Machine-learning estimates, not calculations

ML-predicted r2SCAN+rVV10 run on C2/c Nb₂O₅(111)/Pnma SrCaSn(100) finished: work of separation per unit area = 1.41 J/m^2
ML-predicted r2SCAN+rVV10 run on Sc(0001) on NaTaO3(001) (orthorhombic perovskite structure) (remark: this method failed a lab check: a work of adhesion's change between two substrates) finished: interface separation energy = 2.49 J/m^2
ML-predicted r2SCAN+rVV10 run on P-31m Ta₂N(0001)/Im-3m W(110) finished: work of separation per unit area = 6.66 J/m^2
ML-predicted r2SCAN+rVV10 run on P4₂/mnm CrO₂(101)/P4₂/mnm TiO₂(101) (remark: this method failed a lab check: work of separation) finished: work of separation per unit area = 2.85 J/m^2
ML-predicted r2SCAN+rVV10 run on Pm-3m Na₃OCl(110)/C2/c LiTa₃O₈(110) finished: work of separation per unit area = 0.63 J/m^2
ML-predicted r2SCAN+rVV10 run on P6₃/mmc AlTi₄N₃(0001)/P-3m1 Pr₂O₂S(0001) (remark: this method failed a lab check: work of separation) finished: work of separation per unit area = 2.13 J/m^2
ML-predicted r2SCAN+rVV10 run on Fd-3m LaRu2(111) on I4/mmm Ba2ZnN2(110) (remark: this method failed a lab check: work of separation) finished: work of separation per unit area = 1.57 J/m^2
ML-predicted r2SCAN+rVV10 run on Fd-3m Si(111)/I-42d CdSiAs₂(110) finished: work of separation per unit area = 1.69 J/m^2